compound & space group & method & bulk modulus [GPa] \\
\hline
FrMn$_{2}$GaAs$_{2}$F$_{18}$ & No. 46 & ML-r2SCAN+U+rVV10 & 26 \\
WSi & No. 62 & ML-r²SCAN & 244 \\
Sr$_{2}$FeGe$_{2}$O$_{7}$ & No. 113 & ML-r2SCAN+U & 83 \\
Ca$_{2}$Mg$_{3}$In$_{5}$As$_{4}$Pd$_{4}$ & No. 123 & ML-r²SCAN & 74 \\
CrPd$_{9}$Au$_{2}$ & No. 123 & ML-r²SCAN & 174 \\
In$_{6}$Zr$_{9}$N$_{13}$ & No. 164 & ML-r²SCAN & 117 \\
SrErF$_{5}$ & No. 14 & ML-r2SCAN+rVV10 & 90 \\
MnNb3ZnB12Pd10 & No. 160 & ML-r²SCAN & 211 \\